A fitted model's guesses for real and hypothetical materials.

We ran ML-HSE06 on the (100) face of lead metaantimonate (PbSb₂O₆) [P4₂/mnm] (from the bulk band edges) and found that its E_vac − E_VBM is 7.41 eV.

We ran ML-HSE06 on C₁₄H₁₂F₃AsO₄ [P-1] and found that its estimated energy band gap is 4.40 eV.

We ran ML-HSE06 on La₃₅ErW₆O₇₂ [P1] (remark: 4f levels left out) and found that its estimated energy band gap is 4.52 eV.

We ran ML-r2SCAN on CsNaSi₂O₅ [P2₁] and found that its E_f is -2.73 eV/atom.

When I4/mmm In(110) on C2/m CO(20-1) is calculated with ML-r2SCAN+rVV10 (remark: this method failed a lab check), the separation work is 0.45 J/m^2.

When Sn(100) on La-ended La2SiO5(010) (X1 oxyorthosilicate structure) is calculated with ML-r2SCAN+rVV10 with HSE06 band edges, the n-type barrier height is 2.42 eV.

When BaZn₃Ga₂ [C2/m] is calculated with ML-r2SCAN, the intraband plasma frequency is 4.00 eV.

When the (001) face of lanthanum magnesium borate (LaMgB₅O₁₀) [P2₁/c] is calculated with ML-r2SCAN, the E_vac − E_VBM is 6.95 eV.

We ran ML-r2SCAN on caesium tetratitanate (Cs₂Ti₄O₉) [C2/m] and found that its directionally averaged lattice thermal conductivity κl at room temperature for a monoisotopic composition (Peierls–Boltzmann equation, r2SCAN) is 2.45 W/(m·K).

When CuCd₄O₅ [C2/m] is calculated with ML-r2SCAN, the G is 51 GPa.

We ran ML-r2SCAN on the dilute limit of Te doping in body-centered cubic wolfram and found that its E_sol relative to the pure solute element is 3.34 eV.

When the yttrium monoselenide (100) [Fm-3m]/calcium pyroniobate (110) [Fd-3m] interface is calculated with ML-r2SCAN+rVV10 with HSE06 band edges (remark: this method failed a lab check), the n-type barrier height is 0.18 eV.

When the (110) face of Zr₃Pt [P4₂/n] is calculated with ML-r2SCAN, the F adsorption energy (r2SCAN) is -2.95 eV.

When R-3 ZnGeO3(0001) on P63/mmc GaSe(0001) is calculated with ML-r2SCAN+rVV10 with HSE06 band edges, the valence band discontinuity ΔEv (positive if higher in ZnGeO₃) is -1.60 eV.

When a-Ge₂₄Se₇₆ (at.%) is calculated with ML-r2SCAN (remark: a learned potential made the glass), the dielectric constant κ (static) is 7.7.

We ran ML-r2SCAN+rVV10 on B12Cl12NO2P [P21] and found that its hole effective mass mh* is 9.6 m0.